Formula  Functional  Interface energy [J/m²]
β-Ga2O3(001) contacted by Zr2Pd  ML-r²SCAN  -3.4
Os on BeTe(001)  ML-r²SCAN  2.4
ZnO(000-1) contacted by Mg  ML-r²SCAN  -6.8
ZnO(0001) contacted by YGa  ML-r²SCAN  -4.8